Surrogate-model predictions

ML-HSE06 run on zinc-blende carborundum, B_C–F_i center (remark: shallow levels aren't counted) finished: (−2/−1) charge transition level above the VBM = 1.97 eV
estimated HSE06 run on wurtzite GaN [P63mc], Sc on Ga's site next to interstitial Cr (remark: shallow levels aren't counted) finished: (0/+1) charge transition level above the VBM = 2.76 eV
ML-HSE06 run on beta-Ga2O3 [C2/m], In on Ga's site next to Zn on Ga's site (remark: shallow levels aren't counted) finished: (0/+1) charge transition level above the VBM = 0.65 eV
ML-HSE06 run on monoclinic hafnium(IV) oxide, Fe_Hf–Sr_Hf center (remark: shallow levels aren't counted) finished: (−1/0) charge transition level above the VBM = 1 eV
estimated HSE06 run on ordered Hf0.5Zr0.5O2 [No. 7], La_Zr–Li_Zr center, ordered alloy (remark: shallow levels aren't counted) finished: (−2/−1) charge transition level above the VBM = 1.44 eV
ML-HSE06 run on antiferrodistortive strontium titanium trioxide, Li_Sr–S_O center (remark: shallow levels aren't counted) finished: (+3/+5) charge transition level above the VBM = 1.2 eV
ML-estimated HSE06 run on rhombohedral LaAlO3 [R-3c], vacancy of Al next to a vacancy of Al (remark: shallow levels aren't counted) finished: (−4/−3) charge transition level above the VBM = 1.58 eV
ML-estimated HSE06 run on beta-Si3N4 [P63/m], Hf on Si's site next to K on Si's site (remark: shallow levels aren't counted) finished: (−2/−1) charge transition level above the VBM = 2.49 eV
estimated HSE06 run on diamond-cubic germanium, C_i–O_i center (remark: shallow levels aren't counted) finished: (0/+1) charge transition level above the VBM = 0.1 eV
estimated HSE06 run on hexagonal lanthanum sesquioxide, F_O–Ti_La center (remark: shallow levels aren't counted) finished: (+1/+2) charge transition level above the VBM = 3.78 eV
ML-estimated HSE06 run on 2H-tungsten(IV) selenide [No. 194], Ge_W–Sn_W center (remark: shallow levels aren't counted) finished: (−1/0) charge transition level above the VBM = 0.23 eV
ML-predicted HSE06 run on wurtzite aluminium nitride, O_N–P_N center (remark: shallow levels aren't counted) finished: (−1/+1) charge transition level above the VBM = 4.87 eV
ML-predicted HSE06 run on sphalerite (zinc monosulfide), Ag_Zn–Nb_Zn center (remark: shallow levels aren't counted) finished: (0/+1) charge transition level above the VBM = 0.26 eV
estimated HSE06 run on m-zirconium(IV) oxide, Ba_Zr–Ta_Zr center (remark: shallow levels aren't counted) finished: (−2/−1) charge transition level above the VBM = 4.94 eV
ML-predicted HSE06 run on hafnon (hafnium(IV) silicate), S_O–S_O center (remark: shallow levels aren't counted) finished: (0/+2) charge transition level above the VBM = 2.38 eV
estimated HSE06 run on magnesium monoxide (MgO) [No. 225], Be_Mg–Sr_Mg center (remark: shallow levels aren't counted) finished: (0/+1) charge transition level above the VBM = 0.62 eV